Read every value below as a machine-learned estimate of what the stated method would give, not as a calculation or measurement. Some random noise has been added.

Surrogate DFT (r2SCAN) film-substrate work of separation (including relaxation, with the impurity remaining on the surface where it is more stable) for MoC(101̄1) (tungsten carbide structure) coated with K(110), with 14.1 atoms/nm² of S at the boundary (remark: not checked against measurements): about 2.2 J/m².
The interstitial trapping energy for the defect in diamond cubic Si (Fd-3m) made by adding the B_i defect to the vacancy-dopant cluster Be4V (remark: all defects neutral), according to surrogate hybrid DFT (HSE06), is about 3.9 eV.
For one Mg atom in place of a host Ge atom at the junction of Sc and Ge(001) (remark: an idealized interface), the surrogate DFT (r2SCAN) dopant segregation energy is -1.52 eV.
Surrogate hybrid DFT (HSE06) predicts the interstitial detachment energy (cost of moving the added interstitial far from the cluster, all species neutral) for an interstitial Li atom bound to a dopant-vacancy complex of composition PV in diamond cubic silicon to be 1.99 eV.
